Values estimated by a neural network for real and hypothetical materials

[ML-HSE06 hybrid DFT] Al2O3 (aluminum oxide) [R-3c, rhombohedral], Cr(Al) defect (remark: further charges may be stable): transition level ε(0/1-) measured from the VBM = 6.04 eV
[ML-r2SCAN+rVV10 with HSE06 band edges] Pnnm RuP2(010) on Fm-3m PbSe(100): valence band offset (RuP2 relative to PbSe) = -0.78 eV
[ML-r2SCAN+rVV10] HfIn31Se32Te16 [Cm, monoclinic], (001) face: surface energy γ = 0.44 J m⁻²
[ML-r2SCAN+rVV10] YB2 (10−11)/K (110) interface (remark: this method failed a lab check): work of separation W_sep = 0.73 J m⁻²
[ML-r2SCAN meta-GGA] Ti3Hf on amorphous ZrO2 (remark: a learned potential made the glass; this method failed a lab check): eWF = 3.72 eV
[ML-r2SCAN with HSE06's shift] glassy Y2O3-SiO2-SrO (34.2 mol% Y2O3 and 29.5 mol% SrO, balance SiO2) (remark: a learned potential made the glass; this method failed a lab check): predicted Tauc bandgap E_g = 5.61 eV
[ML-r2SCAN meta-GGA] O16PdPo7 [C2, monoclinic], temperature: 300: mean κ_lat at 300 K with no phonon–isotope scattering (r2SCAN phonon BTE) = 1.42 W/(m·K)
[ML-HSE06 with spin–orbit coupling] Si0.09375Ge0.90625/Zn0.75Cd0.25S0.625Se0.375 on Si0.5Ge0.5(001) (remark: this method failed a lab check): conduction band offset (Zn0.75Cd0.25S0.625Se0.375 relative to Si0.09375Ge0.90625) = -0.17 eV
[an ML model of the study of a defect (r2SCAN, against HSE06's band edges)] ScNbO4 (scandium niobate) [P2/c, monoclinic], Ba(Sc) defect (remark: further charges may be stable): defect formation energy E_f (E_F at midgap, most favorable chemical potentials) = 3.15 eV
[ML-r2SCAN+rVV10] amorphous Si91B7Ba2 oxynitride with 38% N (remark: a learned potential made the glass): density (d) = 2.61 g/cm3
[ML-r2SCAN meta-GGA] Cs2O12ThU3 [Fmm2, orthorhombic], (011) face, from the bulk band edges: ionization energy = 5.73 eV
[an ML model of the study of a defect (r2SCAN, against HSE06's band edges)] NaSrGeRuO6 [P4/nmm], P on Ge's site (remark: further charges may be stable): defect formation energy E_f (E_F at midgap, most favorable chemical potentials) = 0.40 eV